Machine-learning estimates, not calculations

According to estimated HSE06, the Lu_{Hf}–La_{Hf} center in ferroelectric orthorhombic hafnium oxide (remark: shallow levels aren't counted) has an E(0/−2) - E_VBM of 1.09 eV.
According to ML-predicted HSE06, Ag on Ti's site next to K on Ti's site in rutile TiO2 (P42/mnm) has a complex binding energy for Fermi level in the middle of the gap (positive means attraction) of -0.43 eV.
According to ML-predicted HSE06, the P_{C}–As_{C} center in 4H-silicon carbide has a complex binding energy for Fermi level at the valence band maximum (positive means attraction) of -0.5 eV.
At the ML-predicted HSE06 level, the N_{i}–v_{Al} center in wurtzite aluminum nitride shows a complex binding energy for Fermi level in the middle of the gap (positive means attraction) of 3.12 eV.
According to estimated HSE06, the In_{Zr}–Ca_{Zr} center in monoclinic zirconia has a complex binding energy for (Ca_{Zr}–In_{Zr})^{-3} from Ca_{Zr}^{-2} + In_{Zr}^{-1} (positive means attraction) of -0.27 eV.
At the ML-HSE06 level, the Sb_{Ga}–Cl_{O} center in beta-gallium oxide (C2/m) (remark: shallow levels aren't counted) shows an E(+3/+1) - E_VBM of 2.82 eV.
According to estimated HSE06, the v_{N}–In_{Ga} center in wurtzite gallium nitride (P63mc) has a complex binding energy for (In_{Ga}–v_{N})^{+1} from In_{Ga}^{0} + v_{N}^{+1} (positive means attraction) of 0.57 eV.
According to ML-estimated HSE06, Be on C's site next to interstitial O in C (Fd-3m) has a complex binding energy for Fermi level in the middle of the gap (positive means attraction) of 1.94 eV.